Estimated by a model fitted to DFT

At the ML-r²SCAN+rVV10 level, tetragonal Ir3Si(101)/cubic CdTe(111)A (remark: this method failed a lab check: work of separation) shows a work of separation of 1.45 J/m².

According to ML-r²SCAN+rVV10, monoclinic Sr2Ru3O10(100)/hexagonal HfB2(0001) has a work of separation of 5.67 J/m².

At the ML-r²SCAN+rVV10 level, cubic HoS(100)/hexagonal Zn(0001) shows a work of separation of 1.2 J/m².

According to ML-r²SCAN+rVV10, cubic Ni(111)/hexagonal MoP(10-11) has a work of separation of 4.26 J/m².